Surrogate-model predictions for known or invented materials.

ML-r2SCAN meta-GGA run on GaSc2NiRh2Sn3 in Amm2, No. 38 finished: width of the hyperbolic frequency range = 0.017 eV
ML-r2SCAN meta-GGA run on Zr5Re6Al in Immm, No. 71 finished: width of the hyperbolic frequency range = 0.000 eV
ML-r2SCAN meta-GGA run on NdPd3Si2 in P6/mmm finished: width of the hyperbolic frequency range = 0.000 eV
ML-r2SCAN+rVV10 run on Sc2YSe4 in Cmcm, No. 63 finished: width of the hyperbolic frequency range = 0.244 eV